{"compound": "Cu₇Mg₃Y₆La₅", "space_group": "P3, trigonal", "method": "ML-DFT-r2SCAN", "free-carrier plasma frequency [eV]": 1.84}
{"compound": "NiCu₃Zr₈La₃Ac", "space_group": "P3̄c1, trigonal", "method": "ML-DFT-r2SCAN", "intraband plasma energy at the r2SCAN level [eV]": 2.52}
{"compound": "Cu₃NiCa₄", "space_group": "Pmm2, orthorhombic", "method": "ML-DFT-r2SCAN", "free-carrier plasma frequency [eV]": 4.03}
{"compound": "Mn3SnGe2", "space_group": "P6/mmm", "method": "ML-DFT-r2SCAN", "free-carrier plasma frequency [eV]": 3.53}
{"compound": "Rh₆Ti₂B", "space_group": "P4̄3m, cubic", "method": "ML-DFT-r2SCAN", "free-carrier plasma frequency [eV]": 3.91}
{"compound": "Sr₂Ba", "space_group": "Cmcm, orthorhombic", "method": "ML-DFT-r2SCAN", "free-carrier plasma frequency [eV]": 1.71}
{"compound": "TiZrHf", "space_group": "P6̄m2, hexagonal", "method": "ML-DFT-r2SCAN", "free-carrier plasma frequency [eV]": 3.18}
{"compound": "Pd₂Ti₃YN₂", "space_group": "P6₃, hexagonal", "method": "ML-DFT-r2SCAN", "free-carrier plasma frequency [eV]": 2.65}
{"compound": "Al₂Pt₈Pd", "space_group": "C2/m, monoclinic", "method": "ML-DFT-r2SCAN", "free-carrier plasma frequency [eV]": 3.44}
{"compound": "Zn₃NiZr", "space_group": "Pm3̄m, cubic", "method": "ML-DFT-r2SCAN", "free-carrier plasma frequency [eV]": 3.26}
{"compound": "Ba₁₂CoW₃", "space_group": "P6/mmm, hexagonal", "method": "ML-DFT-r2SCAN", "free-carrier plasma frequency [eV]": 1.46}
{"compound": "Rh₃Co₄Fe", "space_group": "P6̄m2, hexagonal", "method": "ML-DFT-r2SCAN", "free-carrier plasma frequency [eV]": 5.40}
{"compound": "Au₃Mn₈Zr₄Mg₃", "space_group": "I4mm, tetragonal", "method": "ML-DFT-r2SCAN", "free-carrier plasma frequency [eV]": 2.32}
{"compound": "Ni₅ZnGeP₃", "space_group": "Pbca, orthorhombic", "method": "ML-DFT-r2SCAN", "free-carrier plasma frequency [eV]": 3.07}
{"compound": "Ga₂ZnSr₃", "space_group": "Cmmm, orthorhombic", "method": "ML-DFT-r2SCAN", "free-carrier plasma frequency [eV]": 4.86}
{"compound": "Ga₂Ag₄Ba₃", "space_group": "C2/m, monoclinic", "method": "ML-DFT-r2SCAN", "free-carrier plasma frequency [eV]": 2.78}